Rough figures, taken from calculations and perturbed at random

## c-Si, C_Si-Sn_Si complex
approximate HSE06 results
complex binding energy with E_F at the valence band's top: 0.22 eV

## zinc-blende ZnSe, 1NN complex of a vacancy left by a missing Se atom with the V_Se defect
approximate HSE06 results
+4/+2 level relative to the VBM: 0.53 eV

## monoclinic HfO2 (P21/c), V_Hf-V_O complex
approximate HSE06 results
remark: v_Hf(-4) may not be converged
binding energy (positive if they attract) (v_Hf(-4) + v_O(+2) → v_Hf–v_O(-2)): 3.63 eV

## AlAs, S substituting As and migrating via a As vacancy, q = +2, zinc-blende
approximate HSE06 results
remark: The guest and the vacancy have formal charges of one sign, so they may repel, and be kept together only by the definition
diffusion barrier (in all three dimensions): 2.95 eV

## rutile SnO2, Sb on Sn's site next to Zn on Sn's site
approximate HSE06 results
binding energy associated with Sb_Sn(+1) + Zn_Sn(-2) → Sb_Sn–Zn_Sn(-1): 0.88 eV

## SiGe, ordered as zinc blende (the real alloy is random), Sb_Si substitution next to a vacant Ge site
approximate HSE06 results
remark: Sb_Si–v_Ge(-1) can rearrange into a lower defect; Sb_Si–v_Ge(-2) can rearrange into a lower defect; Sb_Si–v_Ge can rearrange into a lower defect
ε(-1/-2) above the valence band maximum: 0.42 eV

## 4H-SiC (P6₃mc, #186), Sc substitutional on Si neighboring a vanadium substitutional on Si
approximate HSE06 results
(0/-1) defect level below the bottom of the conduction band: 1.26 eV

## 2H-WSe2 (P63/mmc), Cl_Se substitutional defect directly beside Mo on the W sublattice
approximate HSE06 results
complex binding energy with E_F at mid-gap: -0.04 eV

## rhombohedral LaAlO3 (R-3c), Mg on Al's site next to a vacancy of O
approximate HSE06 results
reaction energy gain for Mg_Al(-1) + v_O(+1) → Mg_Al–v_O(0): 0.21 eV

## wurtzite AlN, nearest-neighbour configuration of the H_i defect and the Hf_Al substitutional defect
approximate HSE06 results
binding energy (positive if they attract) (Fermi level at the valence band's top): -0.48 eV

## cubic In2O3, O monovacancy in the first coordination shell of Ti on the In sublattice
approximate HSE06 results
binding energy in the neutral charge state: -0.71 eV

## alpha-Al2O3 (R-3c), Ca substituting for Al with N substituting for O as its nearest neighbour
approximate HSE06 results
remark: the host may rearrange around Ca_Al–N_O(+2)
binding energy (positive if they attract) (Ca_Al(0) + N_O(+2) → Ca_Al–N_O(+2)): 3.45 eV